* SrHfAl3Pd in Cmcm: ML-DFT (r2SCAN) estimated band gap with SOC 0.00 eV
* CsUZrTe5 in Pmma: ML-r2SCAN+rVV10 estimated band gap with SOC 0.00 eV
* BiCu2AlSe4 in I-42m: ML-hybrid DFT (HSE06) estimated band gap with SOC 0.61 eV
* Nb4VIr4 in Cm: ML-DFT (r2SCAN) estimated band gap with SOC 0.00 eV
* K2AgAuS2 in C2/m: ML-r2SCAN+rVV10 estimated band gap with SOC 2.23 eV
* Al5GeSb in P4/mmm: ML-DFT (r2SCAN) estimated band gap with SOC 0.00 eV
* RbTl2AgBr4 in Cmcm: ML-hybrid DFT (HSE06) estimated band gap with SOC 3.08 eV
* CaLaSn in I4/mmm: ML-DFT (r2SCAN) estimated band gap with SOC 0.00 eV